Estimated by a model fitted to DFT

According to ML-estimated r2SCAN+rVV10, Re(0001) on TaN(110) (rock salt structure) (remark: this method has passed no lab check, and failed one on pairs that react) has a work of separation of 4.8 J/m². According to ML-estimated r2SCAN+rVV10, the cubic AlP(100)/rhombohedral Ca2PI(10-14) interface has a work of separation of 1 J/m². At the ML-estimated r2SCAN+rVV10 level, Au(001) on top of Mo2C(110) (ζ-Fe2N structure) (remark: this method has passed no lab check, and failed one on pairs that react) shows a work of separation of 3.3 J/m². According to ML-estimated r2SCAN+rVV10, the rhombohedral Bi(0001)/rhombohedral Sr2NI(10-14) interface (remark: this method failed a lab check: work of separation) has a work of separation of 0.4 J/m².